Estimates for ideal, clean interfaces

formula  theory  remark  work of separation (WoS) [J/m²]
R-3m Al4C3(0001) on R-3 MgPSe3(0001)  estimated r2SCAN+rVV10  -  0.37
W(110) [Pm-3n]/TiSi(001) [Pnma]  estimated r2SCAN+rVV10  -  4.02
AlInAs2(112) [P-4m2] [zincblende (110)]/MgAl2O4(100) [Fd-3m]  estimated r2SCAN+rVV10  -  1.91
TiSi2(001) [Cmcm]/CuAlO2(10-10) [P63/mmc]  estimated r2SCAN+rVV10  this method failed a lab check: work of separation  0.87
TiGe2(010) [Fddd]/ZnTiO3(0001) [R-3]  estimated r2SCAN+rVV10  this method failed a lab check: work of separation  1.14
LaGa2(0001) [P6/mmm]/GaSb(110) [F-43m]  estimated r2SCAN+rVV10  this method failed a lab check: work of separation  1.82
CuTe(001) [Pmmn]/MnGa(001) [P4/mmm]  estimated r2SCAN+rVV10  -  1.62
ZnTe(100) [F-43m]/Sr2TiO4(001) [I4/mmm]  estimated r2SCAN+rVV10  -  0.68